Machine-learning estimates, not calculations

| compound | theory | remark | ideal work of separation [J/m2] |
|---|---|---|---|
| film of W2C(010) [Pbcn] on WP2(010) [Cmc21] | surrogate r2SCAN+rVV10 | - | 3.33 |
| film of Rh(110) [Fm-3m] on Ag(111) [Fm-3m] | surrogate r2SCAN+rVV10 | - | 2.84 |
| Fm-3m Al(110) on P4/mbm YB4(100) | surrogate r2SCAN+rVV10 | - | 2.47 |
| Pnma Pt2Ge3(001) on I4/mmm TiAl3(112) | surrogate r2SCAN+rVV10 | - | 2.54 |
| film of TaNi2(001) [I4/mmm] on Mo5Si3(110) [I4/mcm] | surrogate r2SCAN+rVV10 | - | 4.82 |
| Fm-3m BaSe(100) on Fm-3m GeTe(100) | surrogate r2SCAN+rVV10 | - | 0.43 |
| film of TiAlN2(110) [P4/mmm] [rock salt (100)] on CdS(110) [F-43m] | surrogate r2SCAN+rVV10 | this method failed a lab check: work of separation | 0.74 |
| film of VB2(10-12) [P6/mmm] on AgBr(110) [Fm-3m] | surrogate r2SCAN+rVV10 | this method failed a lab check: work of separation | 1.85 |
| film of AuZn(100) [Pm-3m] on LiTl(100) [Pm-3m] | surrogate r2SCAN+rVV10 | - | 1.96 |
| Fdd2 Y3Ge5(010) on P63/mmc WS2(0001) | surrogate r2SCAN+rVV10 | this method failed a lab check: work of separation | 0.51 |
| film of TaSb2(10-1) [C2/m] on ZnV2O6(001) [C2/m] | surrogate r2SCAN+rVV10 | this method failed a lab check: work of separation | 0.56 |
| film of ScAl3(100) [Pm-3m] on SrCN2(01-12) [R-3m] | surrogate r2SCAN+rVV10 | this method failed a lab check: work of separation | 0.92 |
| film of Ta4AlC3(0001) [P63/mmc] on PtCoO2(0001) [R-3m] | surrogate r2SCAN+rVV10 | - | 7.35 |
| film of Sn(100) [I41/amd] on Au(110) [Fm-3m] | surrogate r2SCAN+rVV10 | - | 1.86 |
| R-3m MgB9N(0001) on Cmc21 Mg2PN3(100) | surrogate r2SCAN+rVV10 | - | 1.38 |
| Fd-3m Ti2C(100) on Fm-3m NaCl(100) | surrogate r2SCAN+rVV10 | this method failed a lab check: work of separation | 0.5 |